According to ML-r2SCAN, non-crystalline SiO$_2$-B$_2$O$_3$-Al$_2$O$_3$ (18.8 mol% B$_2$O$_3$ and 11 mol% Al$_2$O$_3$, balance SiO$_2$) (remark: a learned potential made the glass) has a static dielectric constant of 4.05. At the ML-r2SCAN level, non-crystalline SnO$_2$-HfO$_2$-WO$_3$-TiO$_2$ (34 mol% HfO$_2$, 19 mol% WO$_3$ and 10 mol% TiO$_2$, balance SnO$_2$) (remark: a learned potential made the glass) shows a static dielectric constant of 15.6. At the ML-r2SCAN level, non-crystalline Ti$_{0.69}$Zr$_{0.19}$Hf$_{0.12}$O$_2$ (remark: a learned potential made the glass) shows a static dielectric constant of 27.9. According to ML-r2SCAN, amorphous Te48Bi45Hf5Si2 oxide (remark: a learned potential made the glass) has a static dielectric constant of 24.4. According to ML-r2SCAN, non-crystalline Al$_{0.76}$Si$_{0.24}$O$_x$N$_y$ (N/(N+O) = 0.16) (remark: a learned potential made the glass) has a static dielectric constant of 8.0. At the ML-r2SCAN level, amorphous Si51Al49 oxynitride with 26% N (remark: a learned potential made the glass) shows a static dielectric constant of 7.23. At the ML-r2SCAN level, non-crystalline ZnO-TiO$_2$ (38 mol% TiO$_2$, balance ZnO) (remark: a learned potential made the glass) shows a static dielectric constant of 19.8. According to ML-r2SCAN, amorphous Ga5Se95 (remark: a learned potential made the glass) has a static dielectric constant of 8.8. According to ML-r2SCAN, amorphous Si44B36Y20 oxynitride with 5% N (remark: a learned potential made the glass) has a static dielectric constant of 6.59. According to ML-r2SCAN, amorphous Al91Ti9 oxide (remark: a learned potential made the glass) has a static dielectric constant of 9.7. According to ML-r2SCAN, non-crystalline HfO$_2$/Al$_2$O$_3$-doped ZnO (7.3 mol% HfO$_2$ and 4.7 mol% Al$_2$O$_3$) (remark: a learned potential made the glass) has a static dielectric constant of 12.7. At the ML-r2SCAN level, amorphous Si87Ba6Sc7 oxide (remark: a learned potential made the glass) shows a static dielectric constant of 5.02. At the ML-r2SCAN level, non-crystalline TiO$_2$/Ta$_2$O$_5$-doped ZrO$_2$ (7.3 mol% TiO$_2$ and 4.7 mol% Ta$_2$O$_5$) (remark: a learned potential made the glass) shows a static dielectric constant of 23.9. At the ML-r2SCAN level, non-crystalline Te$_{72}$As$_{14}$Ge$_{14}$ (remark: a learned potential made the glass) shows a static dielectric constant of 27.1. According to ML-r2SCAN, non-crystalline Zr$_{0.48}$Si$_{0.34}$Ta$_{0.18}$O$_x$N$_y$ (N/(N+O) = 0.49) (remark: a learned potential made the glass) has a static dielectric constant of 20.0. According to ML-r2SCAN, amorphous Mg51Al49 oxide (remark: a learned potential made the glass) has a static dielectric constant of 9.1. At the ML-r2SCAN level, non-crystalline Se$_{69}$Sb$_{27}$As$_4$ (remark: a learned potential made the glass) shows a static dielectric constant of 22.0. At the ML-r2SCAN level, amorphous Ge43Te19S38 (remark: a learned potential made the glass) shows a static dielectric constant of 16.4. According to ML-r2SCAN, non-crystalline Zr$_{0.55}$Si$_{0.45}$O$_2$ (remark: a learned potential made the glass) has a static dielectric constant of 11.9. According to ML-r2SCAN, non-crystalline Si$_{0.7}$Mg$_{0.3}$O$_x$N$_y$ (N/(N+O) = 0.59) (remark: a learned potential made the glass) has a static dielectric constant of 8.7. According to ML-r2SCAN, amorphous Pb58Al42 oxynitride with 8% N (remark: a learned potential made the glass) has a static dielectric constant of 15.2. At the ML-r2SCAN level, amorphous Mg36Se35Te29 (remark: a learned potential made the glass) shows a static dielectric constant of 14.4. According to ML-r2SCAN, non-crystalline Al$_2$O$_3$-SiO$_2$-Na$_2$O (41.3 mol% SiO$_2$ and 11.9 mol% Na$_2$O, balance Al$_2$O$_3$) (remark: a learned potential made the glass) has a static dielectric constant of 6.78. At the ML-r2SCAN level, non-crystalline Ta$_2$O$_5$-doped La$_2$O$_3$ (20 mol% Ta$_2$O$_5$) (remark: a learned potential made the glass) shows a static dielectric constant of 25.1.